In0.25Ga0.75As0.1875Sb0.8125/InP on GaSb(001) | ML-HSE06 + SOC (remark: this method failed a lab check) | barrier height for electrons going from In₀.₂₅Ga₀.₇₅As₀.₁₈₇₅Sb₀.₈₁₂₅ to InP -0.13 eV
In₀.₁₈₇₅Al₀.₈₁₂₅As₀.₄₃₇₅Sb₀.₅₆₂₅/InP₀.₀₆₂₅As₀.₉₃₇₅ interface on a (110) GaSb substrate | ML-HSE06 + SOC (remark: this method failed a lab check) | barrier height for electrons going from In₀.₁₈₇₅Al₀.₈₁₂₅As₀.₄₃₇₅Sb₀.₅₆₂₅ to InAs₀.₉₃₇₅P₀.₀₆₂₅ -1.24 eV
InP/In0.8125Ga0.1875As0.0625P0.9375 on In0.625Al0.375As(001) | ML-HSE06 + SOC (remark: this method failed a lab check) | barrier height for electrons going from InP to In₀.₈₁₂₅Ga₀.₁₈₇₅As₀.₀₆₂₅P₀.₉₃₇₅ 0.00 eV
Ga₀.₉₃₇₅In₀.₀₆₂₅As/Ga₀.₃₁₂₅Al₀.₆₈₇₅As interface on a (001) Al₀.₃₇₅Ga₀.₆₂₅As substrate | ML-HSE06 + SOC (remark: this method failed a lab check) | barrier height for electrons going from In₀.₀₆₂₅Ga₀.₉₃₇₅As to Al₀.₆₈₇₅Ga₀.₃₁₂₅As 0.36 eV
Ga₀.₁₂₅In₀.₈₇₅As/In₀.₃₇₅Al₀.₆₂₅As₀.₈₇₅Sb₀.₁₂₅ interface on a (001) AlAs substrate | ML-HSE06 + SOC (remark: this method failed a lab check) | barrier height for electrons going from In₀.₈₇₅Ga₀.₁₂₅As to In₀.₃₇₅Al₀.₆₂₅As₀.₈₇₅Sb₀.₁₂₅ 0.81 eV
In0.1875Al0.8125As/In0.3125Al0.3125Ga0.375As on InP(110) | ML-HSE06 + SOC (remark: this method failed a lab check) | barrier height for electrons going from In₀.₁₈₇₅Al₀.₈₁₂₅As to In₀.₃₁₂₅Al₀.₃₁₂₅Ga₀.₃₇₅As -0.50 eV
MgTe₀.₈₁₂₅Se₀.₁₈₇₅/MgTe interface on a (001) CdTe substrate | ML-HSE06 + SOC (remark: this method failed a lab check) | barrier height for electrons going from MgSe₀.₁₈₇₅Te₀.₈₁₂₅ to MgTe 0.21 eV
Al0.6875Ga0.3125As0.375Sb0.625/Hg0.1875Cd0.8125S0.375Se0.625 on Zn0.4375Cd0.5625Se(110) | ML-HSE06 + SOC (remark: this method failed a lab check) | barrier height for electrons going from Al₀.₆₈₇₅Ga₀.₃₁₂₅As₀.₃₇₅Sb₀.₆₂₅ to Hg₀.₁₈₇₅Cd₀.₈₁₂₅S₀.₃₇₅Se₀.₆₂₅ -1.20 eV
In₀.₂₅Al₀.₇₅As₀.₃₁₂₅P₀.₆₈₇₅/Al₀.₇₅In₀.₂₅As interface on a (001) InP substrate | ML-HSE06 + SOC (remark: this method failed a lab check) | barrier height for electrons going from In₀.₂₅Al₀.₇₅As₀.₃₁₂₅P₀.₆₈₇₅ to In₀.₂₅Al₀.₇₅As 0.29 eV
Ga₀.₆₂₅In₀.₃₇₅P/Ga₀.₀₆₂₅In₀.₉₃₇₅P interface on a (110) InP substrate | ML-HSE06 + SOC (remark: this method failed a lab check) | barrier height for electrons going from In₀.₃₇₅Ga₀.₆₂₅P to In₀.₉₃₇₅Ga₀.₀₆₂₅P 0.01 eV
In₀.₂₅Al₀.₇₅As₀.₄₃₇₅Sb₀.₅₆₂₅/GaP interface on a (001) ZnTe substrate | ML-HSE06 + SOC (remark: this method failed a lab check) | barrier height for electrons going from In₀.₂₅Al₀.₇₅As₀.₄₃₇₅Sb₀.₅₆₂₅ to GaP -0.81 eV
Cd₀.₈₁₂₅Hg₀.₁₈₇₅S/AlAs interface on a (110) Ge₀.₉Sn₀.₁ substrate | ML-HSE06 + SOC (remark: this method failed a lab check) | barrier height for electrons going from Hg₀.₁₈₇₅Cd₀.₈₁₂₅S to AlAs 1.10 eV
Ga₀.₆₈₇₅In₀.₃₁₂₅As/AlSb₀.₄₃₇₅As₀.₅₆₂₅ interface on a (110) InP substrate | ML-HSE06 + SOC (remark: this method failed a lab check) | barrier height for electrons going from In₀.₃₁₂₅Ga₀.₆₈₇₅As to AlAs₀.₅₆₂₅Sb₀.₄₃₇₅ 0.87 eV
Al0.125Ga0.875As0.5625P0.4375/Al0.25Ga0.75As0.375P0.625 on GaAs(001) | ML-HSE06 + SOC (remark: this method failed a lab check) | barrier height for electrons going from Al₀.₁₂₅Ga₀.₈₇₅As₀.₅₆₂₅P₀.₄₃₇₅ to Al₀.₂₅Ga₀.₇₅As₀.₃₇₅P₀.₆₂₅ -0.11 eV
GaAs/In₀.₆₈₇₅Al₀.₁₈₇₅Ga₀.₁₂₅P interface on a (001) GaAs₀.₇₅Sb₀.₂₅ substrate | ML-HSE06 + SOC (remark: this method failed a lab check) | barrier height for electrons going from GaAs to In₀.₆₈₇₅Al₀.₁₈₇₅Ga₀.₁₂₅P 0.26 eV
GaSb₀.₇₅As₀.₂₅/Al₀.₇₅In₀.₂₅P interface on a (001) GaAs substrate | ML-HSE06 + SOC (remark: this method failed a lab check) | barrier height for electrons going from GaAs₀.₂₅Sb₀.₇₅ to In₀.₂₅Al₀.₇₅P -0.25 eV
Al₀.₆₈₇₅In₀.₃₁₂₅As/Cd₀.₇₅Mg₀.₂₅S₀.₅Se₀.₅ interface on a (001) Al₀.₅₆₂₅Ga₀.₄₃₇₅As₀.₂₅Sb₀.₇₅ substrate | ML-HSE06 + SOC (remark: this method failed a lab check) | barrier height for electrons going from In₀.₃₁₂₅Al₀.₆₈₇₅As to Cd₀.₇₅Mg₀.₂₅S₀.₅Se₀.₅ -0.50 eV
In₀.₁₂₅Al₀.₁₂₅Ga₀.₇₅As/GaAs interface on a (110) AlAs substrate | ML-HSE06 + SOC (remark: this method failed a lab check) | barrier height for electrons going from In₀.₁₂₅Al₀.₁₂₅Ga₀.₇₅As to GaAs -0.01 eV
Ga₀.₈₇₅In₀.₁₂₅As/Al₀.₁₈₇₅In₀.₈₁₂₅P interface on a (001) GaAs substrate | ML-HSE06 + SOC (remark: this method failed a lab check) | barrier height for electrons going from In₀.₁₂₅Ga₀.₈₇₅As to In₀.₈₁₂₅Al₀.₁₈₇₅P 0.27 eV
In0.4375Al0.4375Ga0.125As/AlAs on InP(001) | ML-HSE06 + SOC (remark: this method failed a lab check) | barrier height for electrons going from In₀.₄₃₇₅Al₀.₄₃₇₅Ga₀.₁₂₅As to AlAs 0.17 eV
InP₀.₅₆₂₅As₀.₄₃₇₅/In₀.₅Al₀.₅As₀.₅₆₂₅Sb₀.₄₃₇₅ interface on a (001) GaSb substrate | ML-HSE06 + SOC (remark: this method failed a lab check) | barrier height for electrons going from InAs₀.₄₃₇₅P₀.₅₆₂₅ to In₀.₅Al₀.₅As₀.₅₆₂₅Sb₀.₄₃₇₅ 0.58 eV
Sn₀.₀₉₃₇₅Ge₀.₉₀₆₂₅/Al₀.₁₈₇₅Ga₀.₈₁₂₅As₀.₆₂₅P₀.₃₇₅ interface on a (110) GaAs substrate | ML-HSE06 + SOC (remark: this method failed a lab check) | barrier height for electrons going from Ge₀.₉₀₆₂₅Sn₀.₀₉₃₇₅ to Al₀.₁₈₇₅Ga₀.₈₁₂₅As₀.₆₂₅P₀.₃₇₅ 0.39 eV
Ga₀.₄₃₇₅Al₀.₅₆₂₅As/Sn₀.₀₉₃₇₅Si₀.₉₀₆₂₅ interface on a (001) GaAs substrate | ML-HSE06 + SOC (remark: this method failed a lab check) | barrier height for electrons going from Al₀.₅₆₂₅Ga₀.₄₃₇₅As to Si₀.₉₀₆₂₅Sn₀.₀₉₃₇₅ -0.65 eV
InP/In0.75Ga0.25P on In0.375Al0.625As(001) | ML-HSE06 + SOC (remark: this method failed a lab check) | barrier height for electrons going from InP to In₀.₇₅Ga₀.₂₅P 0.07 eV
In0.6875Al0.3125As0.9375P0.0625/In0.25Al0.6875Ga0.0625As on InP(001) | ML-HSE06 + SOC (remark: this method failed a lab check) | barrier height for electrons going from In₀.₆₈₇₅Al₀.₃₁₂₅As₀.₉₃₇₅P₀.₀₆₂₅ to In₀.₂₅Al₀.₆₈₇₅Ga₀.₀₆₂₅As 0.50 eV
InP/In₀.₄₃₇₅Al₀.₃₁₂₅Ga₀.₂₅P interface on a (001) AlAs₀.₄₃₇₅P₀.₅₆₂₅ substrate | ML-HSE06 + SOC (remark: this method failed a lab check) | barrier height for electrons going from InP to In₀.₄₃₇₅Al₀.₃₁₂₅Ga₀.₂₅P 0.34 eV
InP/Ga₀.₇₅In₀.₂₅As interface on a (110) GaAs substrate | ML-HSE06 + SOC (remark: this method failed a lab check) | barrier height for electrons going from InP to In₀.₂₅Ga₀.₇₅As -0.07 eV
GaSb₀.₇₅As₀.₂₅/GaP₀.₁₂₅As₀.₈₇₅ interface on a (110) AlAs₀.₈₇₅P₀.₁₂₅ substrate | ML-HSE06 + SOC (remark: this method failed a lab check) | barrier height for electrons going from GaAs₀.₂₅Sb₀.₇₅ to GaAs₀.₈₇₅P₀.₁₂₅ 0.11 eV
Ga₀.₆₈₇₅Al₀.₃₁₂₅Sb/InSb₀.₁₈₇₅As₀.₈₁₂₅ interface on a (001) InAs substrate | ML-HSE06 + SOC (remark: this method failed a lab check) | barrier height for electrons going from Al₀.₃₁₂₅Ga₀.₆₈₇₅Sb to InAs₀.₈₁₂₅Sb₀.₁₈₇₅ -1.16 eV
MgTe₀.₀₆₂₅S₀.₉₃₇₅/In₀.₀₆₂₅Al₀.₃₇₅Ga₀.₅₆₂₅As interface on a (001) Zn₀.₆₈₇₅Cd₀.₃₁₂₅S substrate | ML-HSE06 + SOC (remark: this method failed a lab check) | barrier height for electrons going from MgS₀.₉₃₇₅Te₀.₀₆₂₅ to In₀.₀₆₂₅Al₀.₃₇₅Ga₀.₅₆₂₅As -0.11 eV
In0.3125Ga0.6875P/In0.0625Al0.9375As on GaAs(001) | ML-HSE06 + SOC (remark: this method failed a lab check) | barrier height for electrons going from In₀.₃₁₂₅Ga₀.₆₈₇₅P to In₀.₀₆₂₅Al₀.₉₃₇₅As -0.11 eV
Mg₀.₃₁₂₅Zn₀.₆₈₇₅Se/Sn interface on a (001) Si₀.₇₅Ge₀.₂₅ substrate | ML-HSE06 + SOC (remark: this method failed a lab check) | barrier height for electrons going from Zn₀.₆₈₇₅Mg₀.₃₁₂₅Se to Sn -0.09 eV